Calculated results with some random noise added

approximate r2SCAN run on Y3Al5O12, +4 state of interstitial Sn, garnet (remark: r2SCAN's barrier changed by -0.30 eV from the smaller supercell to the larger, so it may not be converged in the cell's size; In r2SCAN a form with the displaced host atom further from the guest, or the host further rearranged, lies up to 0.2 eV below the lowest compact form) finished: kinetic barrier to long-range diffusion (in all three dimensions) = 2.03 eV
approximate r2SCAN run on GaN, Be_Ga with a neighbouring V_Ga carrying total charge -4, wurtzite (remark: The guest and the vacancy have formal charges of one sign, so they may repel, and be kept together only by the definition) finished: migration energy (within the (0 0 1) plane) = 1.54 eV
approximate r2SCAN run on zinc-blende ZnTe, B_int carrying total charge -1 finished: activation energy for migration (in all three dimensions) = 0.93 eV
approximate r2SCAN run on Al2O3 in C2/m, interstitial chlorine diffusion, θ-phase, charge +1 finished: kinetic barrier to long-range diffusion (along [0 1 0]) = 0.42 eV
approximate HSE06 run on GeO2, interstitial Au in the +3 charge state, rutile finished: migration barrier (along [0 0 1]) = 1.26 eV